Surrogate-model predictions

Crystal; System; Method; Energy gain upon Li_Hf(-3) + P_O(-1) → Li_Hf–P_O(-4) [eV]
ferroelectric orthorhombic HfO2; Li_Hf-P_O complex; ML-predicted HSE06; -0.25